According to ML-r²SCAN+U, rhombohedral Mn₅Cr₇Ag₈Cl₄₀ (R3̄) (at 300 K) has a median group velocity of heat-carrying phonons of 1.8 km s⁻¹.